Estimated by a model fitted to DFT

compound, space group, case, functional, remark, result
h-BN, P63/mmc, substitutional Sc on the B site as a nearest neighbour of the K interstitial, estimated HSE06, shallow levels aren't counted, 0/-1 level relative to the VBM 5.35 eV
monoclinic HfO2, P21/c, Na on Hf's site next to interstitial Co, ML-predicted HSE06, shallow levels aren't counted, transition level above valence band (-1/-2) 3.66 eV
α-Al2O3, -, F at an interstitial site and one Zn atom in place of a host Al atom on neighbouring sites, ML-estimated HSE06, -, pair binding energy (Zn_Al(-1) + F_i(0) → Zn_Al–F_i(-1)) 0.35 eV
CdTe, F-43m, "interstitial gold diffusion, zinc-blende, charge +1", ML-estimated HSE06, -, diffusion barrier 0.48 eV
2H-MoS2, P63/mmc, nearest-neighbor pair of the S vacancy and Sc substituting for Mo, ML-estimated HSE06, -, binding energy for Sc_Mo(-2) + v_S(0) → Sc_Mo–v_S(-2) 0.47 eV
wurtzite AlN, P63mc, Cl on N's site next to interstitial Co, ML-HSE06, -, binding energy (positive if they attract) (Cl_N(+1) + Co_i(0) → Cl_N–Co_i(+1)) 1.29 eV
hcp Co, -, substitutional P on the Co sublattice diffusing with a Co vacancy, surrogate r2SCAN, -, rate-limiting migration barrier 0.85 eV
rutile SnO2, -, nearest-neighbor pair of a lithium atom at an interstitial site and hafnium at a tin site, ML-predicted HSE06, -, binding energy of the pair in charge state +1 0.1 eV
fluorite CeO2, -, Mg_Ce substitution paired with N substituting for O, ML-predicted HSE06, -, "energy lowering upon pairing, Mg_Ce(0) + N_O(+5) → Mg_Ce–N_O(+5) 2.74 eV"
diamond cubic Si, Fd-3m, Na interstitial and an interstitial N atom on neighbouring sites, estimated HSE06, -, pair binding energy at total charge +2 0.16 eV
alpha-quartz SiO2, -, V_Si defect in the first coordination shell of Sn occupying one Si site, estimated HSE06, -, pair binding energy at total charge -2 1.91 eV
C, Fd-3m, "interstitially diffusing O, q = 0, diamond-cubic", surrogate HSE06, -, migration barrier 3.69 eV
cubic InP, F-43m, substitutional oxygen on the phosphorus sublattice paired with a potassium interstitial, ML-estimated HSE06, shallow levels aren't counted, +1/0 thermodynamic level (from VBM) 1.05 eV
monoclinic ZrO2, P21/c, K interstitial paired with an interstitial H atom at nearest-neighbour distance, ML-HSE06, shallow levels aren't counted, transition level above valence band (+2/0) 3.74 eV
Si3N4, P63/m, "C hopping via vacancies, β-phase, on N's site, paired with a vacancy of N, charge -2", ML-HSE06, -, diffusion barrier 4.75 eV
4H-SiC, -, F on C's site next to Se on Si's site, ML-estimated HSE06, -, "energy lowering upon pairing, F_C(0) + Se_Si(0) → F_C–Se_Si(0) 2.83 eV"
diamond-cubic Ge, -, Zn_Ge-Fe_i complex, surrogate HSE06, -, charge-neutral pair binding energy 1.51 eV
monoclinic Ga2O3, -, Ba_Ga substitution next to a Zr_Ga substitution, ML-predicted HSE06, -, defect-pair binding energy for Ba_Ga(0) + Zr_Ga(+1) → Ba_Ga–Zr_Ga(+1) 0.25 eV
zircon (ZrSiO4), -, La_Zr-Li_i complex, ML-predicted HSE06, -, defect-pair binding energy for La_Zr(0) + Li_i(+1) → La_Zr–Li_i(+1) 0.19 eV
ZnTe, F-43m, Nb on Zn's site next to interstitial Zn, surrogate HSE06, -, binding energy (positive if they attract) (Nb_Zn(+1) + Zn_i(0) → Nb_Zn–Zn_i(+1)) 0.87 eV
wurtzite ZnO, -, Se on O's site next to interstitial O, surrogate HSE06, -, E_B (neutral) -0.01 eV
InGaZnO4, P2/m, "complex of an extra O atom between lattice sites and substitutional Ti on the Ga site at nearest-neighbour separation, an ordered alloy", ML-HSE06, -, binding energy with the Fermi level at the valence band's top -0.42 eV
sphalerite ZnSe, -, P_Zn substitutional defect and Cl on the Se sublattice side by side, surrogate HSE06, -, stabilization energy of the pair in Cl_Se(+1) + P_Zn(-1) → Cl_Se–P_Zn(0) 1.12 eV
Y2O3, -, "mobile interstitial B in the +1 charge state, bixbyite", surrogate r2SCAN, -, energy barrier for diffusion (excluding formation) 1.68 eV
zinc-blende SiGe, F-43m, "Mg on Ge's site next to interstitial Li, an ordered alloy", ML-predicted HSE06, -, binding energy (positive if they attract) (between neutral defects) 1.6 eV
CaF2, Fm-3m, "migration of interstitial gold, fluorite-type, charge +3", surrogate HSE06, -, migration barrier 2.23 eV
wurtzite GaN, P63mc, vacancy left by a missing Ga atom as a nearest neighbour of the Mo_Ga substitutional defect, ML-estimated HSE06, -, energy gain upon Mo_Ga(+1) + v_Ga(-2) → Mo_Ga–v_Ga(-1) 2.45 eV